Rough figures, taken from calculations and perturbed at random.

If you need the Ev(CdZnTe₂) - Ev(Si₃Ge) for tetragonal CdZnTe₂ (100) [zincblende (110)] on a tetragonal Si₃Ge (112) [diamond structure (110)] substrate, approximate r²SCAN+rVV10 with HSE06 band edges gives about -0.7 eV.
The entry for Ga substituting for Ge or Si at the Si/Si₀.₇₅Ge₀.₂₅(001) interface (0.83 x 10^14 cm^-2) (remark: the alloy is an ordered stand-in) records the approximate r²SCAN ΔE_seg (Si₀.₇₅Ge₀.₂₅ bulk → interface) as 0.0 eV.
With exchange and correlation described by approximate r²SCAN+rVV10 with HSE06 band edges, the Ec(MoSeTe) - Ec(GaS) for a vertical MoSeTe/GaS heterostructure of monolayers is about 0.34 eV.
Checked the approximate HSE binding energy Eb for Be_B⁰ + Mg_B⁺¹ ⇌ (Be_B–Mg_B)⁺¹ (positive if bound) for Be on B's site next to Mg on B's site in h-BN (P63/mmc) (remark: the host may rearrange around Be_B–Mg_B(+1)) and got 1.07 eV.
The value we adopt for the approximate HSE transition level ε(−4/−3) measured down from the CBM of a W–vacancy defect pair (W_Hf–V_Hf) in ordered Hf₀.₅Zr₀.₅O₂ (Pc, no. 7, alloy with ordered site occupancy) (remark: W_Hf–v_Hf(-4) may not be converged; W_Hf–v_Hf can rearrange into a lower defect; a level of W_Hf–v_Hf may be missing) is about 1.75 eV.
For a system consisting of a N–S defect pair (N_O–S_O) in monoclinic HfO₂ (P2₁/c, no. 14) (remark: N_O–S_O(+7) has rearranged away from the named sites; N_O–S_O(+7) may not be converged; the host may rearrange around N_O(+3); a level of N_O–S_O may be missing), the approximate HSE binding energy Eb for N_O⁺³ + S_O⁺⁴ ⇌ (N_O–S_O)⁺⁷ (positive if bound) is 1.4 eV.
Approximate r²SCAN puts the ΔE_seg (In₀.₂₅Ga₀.₇₅As bulk → interface) for F as an interstitial at the interface of In0.25Ga0.75As on GaAs(001) (1.56×10¹⁴ per cm²) at about 0.05 eV.
In the case of an As–C defect pair (As_Si–C_O) in α-quartz SiO₂ (remark: As_Si–C_O can rearrange into a lower defect), the binding energy Eb for As_Si⁰ + C_O⁰ ⇌ (As_Si–C_O)⁰ (positive if bound) from approximate r²SCAN is 3.18 eV.
When Tiᵢ diffusion in orthorhombic YF₃ (net charge +4) is treated with approximate r²SCAN, the upper limit on E_mig for 3D diffusion is 1.43 eV.
The approximate r²SCAN number for the energy barrier for three-dimensional migration of V_Cd-mediated Cu_Cd diffusion in CdTe (doubly negative, unpaired electrons: 1) is 1.0 eV.
With exchange and correlation described by approximate HSE, the metastable transition level ε(0/+1) measured down from the CBM for a La–vacancy defect pair (La_Sr–V_Ti) in tetragonal SrTiO₃ (remark: sensitive to the host's soft mode; the perfect host can distort, which the reference lacks; the host may rearrange around La_Sr–v_Ti(+1); the host may rearrange around La_Sr–v_Ti(0); La_Sr–v_Ti can rearrange into a lower defect) is 1.84 eV.
